Machine-learning estimates, not calculations

{"compound": "I41md TaP(001) on I41/a ZrGeO4(001)", "method": "ML-predicted r2SCAN+rVV10", "remark": "this method failed a lab check: work of separation", "work of separation per unit area [J/m^2]": 3.28}
{"compound": "Pd2B (101) (Pnnm) covered by Ru4Si3 (010) (Pnma)", "method": "ML-predicted r2SCAN+rVV10", "work of separation per unit area [J/m^2]": 3.67}
{"compound": "Sr3BiN (110) (Pm-3m) covered by BaPd (010) (Cmcm)", "method": "ML-predicted r2SCAN+rVV10", "remark": "this method failed a lab check: work of separation", "work of separation per unit area [J/m^2]": 0.65}
{"compound": "Ta5B6 (010) (Cmmm) covered by VTc (110) (Pm-3m)", "method": "ML-predicted r2SCAN+rVV10", "work of separation per unit area [J/m^2]": 6.29}
{"compound": "CuAu(101) on Ti-ended Ti3AlC2(0001) (312 MAX structure)", "method": "ML-predicted r2SCAN+rVV10", "remark": "this method has passed no lab check, and failed one on pairs that react", "interface separation energy [J/m^2]": 3.97}
{"compound": "P21/m MoTe2(001) on Cmcm YGe(111)", "method": "ML-predicted r2SCAN+rVV10", "work of separation per unit area [J/m^2]": 0.75}
{"compound": "Imma BaAg2(011) on I-42d AgAlTe2(101)", "method": "ML-predicted r2SCAN+rVV10", "remark": "this method failed a lab check: work of separation", "work of separation per unit area [J/m^2]": 0.92}
{"compound": "Pt2Si (112) (I4/mmm) covered by PtSn (10-10) (P63/mmc)", "method": "ML-predicted r2SCAN+rVV10", "work of separation per unit area [J/m^2]": 2.43}
{"compound": "LaCuO2 (11-20) (R-3m) covered by Bi2O2Se (112) (I4/mmm)", "method": "ML-predicted r2SCAN+rVV10", "work of separation per unit area [J/m^2]": 0.83}
{"compound": "YB12 (111) (Fm-3m) covered by ScPt (110) (Pm-3m)", "method": "ML-predicted r2SCAN+rVV10", "work of separation per unit area [J/m^2]": 3.91}
{"compound": "Fm-3m GdSb(100) on Pm-3n Mo3Ga(100)", "method": "ML-predicted r2SCAN+rVV10", "work of separation per unit area [J/m^2]": 2.8}
{"compound": "VTc (110) (Pm-3m) covered by NbN (100) (Fm-3m)", "method": "ML-predicted r2SCAN+rVV10", "work of separation per unit area [J/m^2]": 3.57}
{"compound": "Mg-terminated KMgF3 (001)–Cr (110) interface", "method": "ML-predicted r2SCAN+rVV10", "remark": "this method failed a lab check: a work of adhesion's change between two substrates", "interface separation energy [J/m^2]": 0.6}
{"compound": "InGaN2 (100) (Pmc21) [wurtzite (11-20)] covered by Sr (10-11) (P63/mmc)", "method": "ML-predicted r2SCAN+rVV10", "remark": "this method failed a lab check: work of separation", "work of separation per unit area [J/m^2]": 2.31}
{"compound": "Ca(111) on W-ended WC(0001) (tungsten carbide structure)", "method": "ML-predicted r2SCAN+rVV10", "remark": "this method has passed no lab check, and failed one on pairs that react", "interface separation energy [J/m^2]": 2.27}
{"compound": "PbBr2 (001) (Pnma) covered by BaTe3 (101) (P-421m)", "method": "ML-predicted r2SCAN+rVV10", "work of separation per unit area [J/m^2]": 0.44}
{"compound": "NaBiO3 (0001) (R-3) covered by TiAl3 (112) (I4/mmm)", "method": "ML-predicted r2SCAN+rVV10", "remark": "this method failed a lab check: work of separation", "work of separation per unit area [J/m^2]": 6.18}
{"compound": "PrMg2 (110) (Fd-3m) covered by MoP (0001) (P-6m2)", "method": "ML-predicted r2SCAN+rVV10", "work of separation per unit area [J/m^2]": 3.37}
{"compound": "FeAs2 (001) (Pnnm) covered by RbTmO2 (0001) (R-3m)", "method": "ML-predicted r2SCAN+rVV10", "work of separation per unit area [J/m^2]": 0.4}
{"compound": "Ag (110) (Fm-3m) covered by NdTe (100) (Fm-3m)", "method": "ML-predicted r2SCAN+rVV10", "work of separation per unit area [J/m^2]": 1.17}
{"compound": "R-3m PtCoO2(01-12) on F-43m ScPtSb(110)", "method": "ML-predicted r2SCAN+rVV10", "remark": "this method failed a lab check: work of separation", "work of separation per unit area [J/m^2]": 2.77}
{"compound": "K(110) on SnO2-ended BaSnO3(001) (cubic perovskite structure)", "method": "ML-predicted r2SCAN+rVV10", "remark": "this method failed a lab check: a work of adhesion's change between two substrates", "interface separation energy [J/m^2]": 1.71}
{"compound": "SrSe (100) (Fm-3m) covered by Pb (100) (Fm-3m)", "method": "ML-predicted r2SCAN+rVV10", "remark": "this method failed a lab check: work of separation", "work of separation per unit area [J/m^2]": 0.43}
{"compound": "Ru (10-11) (P63/mmc) covered by ThIr5 (0001) (P6/mmm)", "method": "ML-predicted r2SCAN+rVV10", "work of separation per unit area [J/m^2]": 5.77}
{"compound": "CoSi (111) (P213) covered by IrGe4 (0001) (P3121)", "method": "ML-predicted r2SCAN+rVV10", "work of separation per unit area [J/m^2]": 3.78}
{"compound": "NaI (100) (Fm-3m) covered by Ta2N (10-10) (P-31m)", "method": "ML-predicted r2SCAN+rVV10", "remark": "this method failed a lab check: work of separation", "work of separation per unit area [J/m^2]": 0.72}
{"compound": "ScGe (111) (Cmcm) covered by Y3Ge5 (010) (Fdd2)", "method": "ML-predicted r2SCAN+rVV10", "work of separation per unit area [J/m^2]": 1.53}
{"compound": "ZrGe2 (010) (Cmcm) covered by Au (111) (Fm-3m)", "method": "ML-predicted r2SCAN+rVV10", "work of separation per unit area [J/m^2]": 2.35}
{"compound": "P42/mnm MoO2(101) on P42/mnm MnF2(101)", "method": "ML-predicted r2SCAN+rVV10", "remark": "this method failed a lab check: work of separation", "work of separation per unit area [J/m^2]": 2.32}
{"compound": "NiMnSb (110) (F-43m) covered by ThSe (100) (Fm-3m)", "method": "ML-predicted r2SCAN+rVV10", "work of separation per unit area [J/m^2]": 1.76}
{"compound": "CaH2 (100) (Pnma) covered by CaIr2P2 (10-10) (P3221)", "method": "ML-predicted r2SCAN+rVV10", "work of separation per unit area [J/m^2]": 1.49}
{"compound": "P63/mmc Al5C3N(0001) on Fdd2 PtF4(110)", "method": "ML-predicted r2SCAN+rVV10", "work of separation per unit area [J/m^2]": 1.81}